Within ML-r2SCAN, Ti13Ir3 (Amm2) is found to have a ρ_0 × λ of 20.6 ×10⁻¹⁶ Ω m². Within ML-r2SCAN, the Lu-Rh-Sn compound LuRhSn (Pnma) is found to have a ρ_0 × λ of 19.8 ×10⁻¹⁶ Ω m². palladium indium oxide (PdInO₄) (I4₁md) was studied in ML-r2SCAN, where its ρ_0 × λ equals 74 ×10⁻¹⁶ Ω m². the Ti-Rh-Ir compound TiRhIr₂ (R3) was studied in ML-r2SCAN, where its ρ_0 × λ equals 11.1 ×10⁻¹⁶ Ω m². the Cu-In-Ti compound Cu₃InTi (Cmcm) was studied in ML-r2SCAN, where its ρ_0 × λ equals 20.5 ×10⁻¹⁶ Ω m². La3Y9Mg3Ga (Pmm2) was studied in ML-r2SCAN, where its ρ_0 × λ equals 36.9 ×10⁻¹⁶ Ω m². Ti4TaFe (C2/m) was studied in ML-r2SCAN, where its ρ_0 × λ equals 13.5 ×10⁻¹⁶ Ω m². Within ML-r2SCAN, the Sc-Ag-Zr compound ScAg₄Zr₄ (I4/mmm) is found to have a ρ_0 × λ of 19.1 ×10⁻¹⁶ Ω m². Within ML-r2SCAN, ScMg7 (P-6m2) is found to have a ρ_0 × λ of 14.8 ×10⁻¹⁶ Ω m². Lu3Co3Sn4Sb8 (P21/c) was studied in ML-r2SCAN, where its ρ_0 × λ equals 35.4 ×10⁻¹⁶ Ω m². Within ML-r2SCAN, Y₈Fe₃SiGe₁₂Pt₁₆ (R3m) is found to have a ρ_0 × λ of 36.1 ×10⁻¹⁶ Ω m². scandium iridium germanide (Sc₁₅IrGe₃₂) (Cm) was studied in ML-r2SCAN, where its ρ_0 × λ equals 21.6 ×10⁻¹⁶ Ω m². indium gallium antimonide (In₃GaSb) (P2₁/m) was studied in ML-r2SCAN, where its ρ_0 × λ equals 18.4 ×10⁻¹⁶ Ω m². Within ML-r2SCAN, Ni2PtGe4 (R-3m) is found to have a ρ_0 × λ of 11.0 ×10⁻¹⁶ Ω m². Within ML-r2SCAN, Y3Ti2In9 (Immm) is found to have a ρ_0 × λ of 41.2 ×10⁻¹⁶ Ω m². Within ML-r2SCAN, LaHg (Pm-3m) is found to have a ρ_0 × λ of 12.1 ×10⁻¹⁶ Ω m².